Values estimated by a neural network for real and hypothetical materials (not calculations):

ML-r2SCAN+U gives Ni5SnO4(BO3)2 (Pnma) (remark: without LO-TO splitting) a highest phonon wavenumber at q = 0 (without LO–TO splitting) of 1397 cm^-1.